Surrogate-model predictions

Cu2S(101) [P4_32_12]/PdS2(001) [Pbca] interface; estimated r2SCAN+rVV10; work of separation (WoS): 0.5 J m-2
V2B3(010) [Cmcm]/Mg2Si(110) [Fm-3m] interface; estimated r2SCAN+rVV10 (remark: this method failed a lab check: work of separation); work of separation (WoS): 2.7 J m-2
NbTe4(100) [P4/mcc]/V3Ge(100) [Pm-3n] interface; estimated r2SCAN+rVV10; work of separation (WoS): 2.4 J m-2
Pnma Cr3C2(001) on Pbcn CaNb2O6(100); estimated r2SCAN+rVV10 (remark: this method failed a lab check: work of separation); work of separation (WoS): 0.9 J m-2
P63/mmc La(0001) on Cmce Ga(001); estimated r2SCAN+rVV10; work of separation (WoS): 2.5 J m-2
F-43m NbRuSb(100) on P3121 Te(10-10); estimated r2SCAN+rVV10; work of separation (WoS): 1.9 J m-2
R-3m Y2C(0001) on Pnma Nb2C(201); estimated r2SCAN+rVV10; work of separation (WoS): 2.8 J m-2
Ni3B(010) [Pnma]/SrMg(100) [Pm-3m] interface; estimated r2SCAN+rVV10; work of separation (WoS): 3.3 J m-2